Estimated by a model fitted to DFT

formula	space group	system	theory	remark	result
zinc-blende GaP	-	C substitutional on P neighboring a Ni substitutional on Ga	ML-HSE06	-	association energy (isolated defects minus complex) for C_P⁻ + Ni_Ga⁻ → (C_P–Ni_Ga)²⁻ -0.5 eV
monoclinic HfO₂	-	Si substitutional on Hf neighboring the vanadium interstitial	surrogate HSE06	shallow levels aren't counted	E_CBM - E(+/0) 1.74 eV
4H-CSi	-	B substitutional on C neighboring a Fe substitutional on Si	ML-estimated HSE06	-	association energy (isolated defects minus complex) for B_C⁰ + Fe_Si⁺ → (B_C–Fe_Si)⁺ 1.52 eV
CuAu-I ordered In₀.₅Ga₀.₅As	P-4m2	Al substitutional on In neighboring the O interstitial, chemically ordered alloy	ML-predicted HSE06	-	association energy (isolated defects minus complex) for Al_In⁰ + Oᵢ⁰ → (Al_In–Oᵢ)⁰ 0.43 eV
wurtzite AlN	P63mc	Si on N's site next to interstitial N	ML-HSE06	shallow levels aren't counted	E(3+/2+) - E_VBM 1.24 eV
indium gallium zinc oxide (InGaZnO₄)	P2/m	Be substitutional on In neighboring a Sn substitutional on Zn, chemically ordered alloy	ML-estimated HSE06	-	association energy (isolated defects minus complex) for Be_In⁻ + Sn_Zn²⁺ → (Be_In–Sn_Zn)⁺ 0.83 eV
wurtzite GaN	-	Ca substitutional on Ga neighboring a Hf substitutional on Ga	ML-estimated HSE06	shallow levels aren't counted	E(+/0) - E_VBM 0.15 eV
diamond cubic Si	-	substitutional Br impurity neighboring a substitutional Ge impurity	surrogate HSE06	-	association energy (isolated defects minus complex) for neutral defects 0.15 eV
alpha-Al₂O₃	R-3c	Te substitutional on O neighboring a Zn substitutional on Al	ML-estimated HSE06	-	association energy (isolated defects minus complex) for Te_O³⁺ + Zn_Al⁺ → (Te_O–Zn_Al)⁴⁺ 2.54 eV
zinc-blende AsGa	F-43m	Hf substitutional on Ga neighboring the H interstitial	ML-HSE06	-	association energy (isolated defects minus complex) for neutral defects 1.74 eV
monoclinic Ga₂O₃	-	Mo substitutional on Ga neighboring the H interstitial	ML-predicted HSE06	-	association energy (isolated defects minus complex) for Fermi level in the middle of the gap -0.32 eV
zinc-blende Si₀.₅Ge₀.₅	-	Cd substitutional on Ge neighboring a Si vacancy defect, chemically ordered alloy	estimated HSE06	shallow levels aren't counted	E(0/−) - E_VBM 0.35 eV
cubic AsB	-	Cl substitutional on As neighboring the Cl interstitial	estimated HSE06	-	association energy (isolated defects minus complex) for Cl_As⁰ + Clᵢ⁻ → (Cl_As–Clᵢ)⁻ 1.35 eV
SnO	P4/nmm	Ge migration by the interstitial mechanism, tetragonal, charge +2	ML-estimated HSE06	-	migration barrier 1.01 eV
cassiterite (O₂Sn)	-	Ge substitutional on Sn neighboring an In substitutional on Sn	ML-estimated HSE06	-	association energy (isolated defects minus complex) for Ge_Sn⁰ + In_Sn⁻ → (Ge_Sn–In_Sn)⁻ 0.07 eV
C	Fd-3m	substitutional Pt impurity neighboring a substitutional Te impurity	ML-predicted HSE06	-	association energy (isolated defects minus complex) for Pt_C⁰ + Te_C²⁺ → (Pt_C–Te_C)²⁺ 1.35 eV
wurtzite OZn	P6₃mc	Fe substitutional on Zn neighboring the Li interstitial	ML-predicted HSE06	-	association energy (isolated defects minus complex) for neutral defects 0.09 eV
zinc-blende ZnS	F-43m	Al on Zn's site next to B on Zn's site	estimated HSE06	shallow levels aren't counted	E(2+/0) - E_VBM 2.7 eV
antiferrodistortive O₃SrTi	-	Ba substitutional on Ti neighboring a Sb substitutional on Sr	estimated HSE06	-	association energy (isolated defects minus complex) for Fermi level at the conduction band minimum 0.25 eV
zircon-type HfO₄Si	I4₁/amd	Wᵢ migration, q=+4	surrogate HSE06	-	migration barrier 1.25 eV
α-quartz GeO₂	P3₁21	Nᵢ migration, q=+1	ML-estimated r2SCAN	-	migration barrier 1.45 eV
low quartz (O₂Si)	-	Si vacancy defect neighboring the F interstitial	ML-HSE06	-	association energy (isolated defects minus complex) for Vac_Si⁰ + Fᵢ⁺ → (Vac_Si–Fᵢ)⁺ 2.89 eV
rock-salt MgO	Fm-3m	Niᵢ migration, q=+1	surrogate r2SCAN	-	migration barrier 0.28 eV
bulk 2H-Se₂W	P6₃/mmc	Beᵢ migration, q=+2	estimated HSE06	-	migration barrier 0.8 eV
CdTe	F-43m	Zr migration by the vacancy mechanism, zinc-blende, on Cd's site, paired with a vacancy of Cd, charge -2	surrogate r2SCAN	-	migration barrier 1.36 eV
zinc-blende TeZn	-	In substitutional on Zn neighboring the K interstitial	ML-HSE06	-	association energy (isolated defects minus complex) for Fermi level in the middle of the gap -0.27 eV
sinoite (N₂OSi₂)	-	As substitutional on Si neighboring a B substitutional on Si	surrogate HSE06	shallow levels aren't counted	E(+/0) - E_VBM 0.34 eV
HfZrO4	Pc	Be on Zr's site next to Y on Hf's site, an ordered alloy	estimated HSE06	-	association energy (isolated defects minus complex) for Be_Zr²⁻ + Y_Hf⁻ → (Be_Zr–Y_Hf)³⁻ -0.03 eV
diamond-cubic Ge	-	substitutional B impurity neighboring the N interstitial	surrogate HSE06	-	association energy (isolated defects minus complex) for neutral defects 1.34 eV
bixbyite In2O3	Ia-3	Ag on In's site next to Be on In's site	ML-estimated HSE06	shallow levels aren't counted	E(0/−) - E_VBM 1.31 eV
monoclinic ZrO2	P21/c	Zr on O's site next to interstitial F	estimated HSE06	shallow levels aren't counted	E_CBM - E(+/0) 1.38 eV